1. Ba2YAlS5 [Pnma, No. 62]: ML-r²SCAN+rVV10 Young's modulus 69 GPa
2. Y3RhSi3 [C2/m, No. 12]: ML-DFT (r2SCAN) E_coh 5.53 eV atom⁻¹
3. Rb2TlAlS4 [Pm]: ML-DFT (r2SCAN) estimated direct band gap with SOC 1.85 eV
4. Sr2ZnSn2O7 [P-421m], at 300 K: ML-DFT (r2SCAN) lattice thermal conductivity along the c axis 1.08 W/m-K
5. EuRuSi2O7 [C2, No. 5]: ML-r²SCAN+U magnetization 0.533 T
6. Li6Mn2O7 [P-1, No. 2]: ML-r²SCAN+U shifted to the HSE06 gap refractive index in the long-wavelength limit 2.06
7. KLiP2O6 [C2/c, No. 15]: ML-r²SCAN+rVV10 shifted to the HSE06 gap birefringence at 589 nm 0.0249
8. Ba4Bi6O19 [Fddd, No. 70]: ML-DFT (r2SCAN) universal anisotropy index (5G_V/GR + KV/KR − 6) 0.56
9. WFeGe4 [Pbam, No. 55]: ML-DFT (r2SCAN) spin polarisation P(EF) 0 %
10. Sr3ZnSi2NiRh2 [C2/m, No. 12]: ML-DFT (r2SCAN) small-sphere absorption in water over the 700–1350 nm range 7.04 μm²/μm³
11. Ti2MnNbNi10Te [P4mm, No. 99]: ML-DFT (r2SCAN) R at λ = 650 nm 61.2 %
12. GaBi2O4I [P4/mmm, No. 123]: ML-DFT (r2SCAN) vibrational Helmholtz energy A_vib at 100 K 44.3 meV/atom
13. Ni2ZrTe3 [P21/m]: ML-r²SCAN+rVV10 cohesive energy including spin-orbit coupling 4.29 eV atom⁻¹
14. Cu2CdSiSeS3 [Pmn21]: ML-r²SCAN+rVV10 Young's modulus 76 GPa
15. RbCr3Se5 [C2/m, No. 12]: ML-DFT (r2SCAN) energy separation to the next conduction band of the same spin 0.06 eV
16. La5V12CdSi2Te3 [Imm2, No. 44]: ML-DFT (r2SCAN) atomic volume 21.1 A^3/atom